Values estimated by a neural network for possibly hypothetical materials (not calculations):

a-GaGeS (atomic ratio Ga:Ge:S = 18:32:50); ML-r²SCAN+rVV10 (remark: a learned potential made the glass); energy of formation from the elements: -0.34 eV per atom
SnGaGe metallic glass (atomic ratio Sn:Ga:Ge = 67:5:28); ML-r²SCAN+rVV10 (remark: a learned potential made the glass); energy of formation from the elements: 0.20 eV per atom
a-GeSbSeS (atomic ratio Ge:Sb:Se:S = 16:31:16:37); ML-r²SCAN+rVV10 (remark: a learned potential made the glass); energy of formation from the elements: -0.16 eV per atom
amorphous Hf79Pb21 oxide; ML-r²SCAN+rVV10 (remark: a learned potential made the glass); energy of formation from the elements: -3.34 eV per atom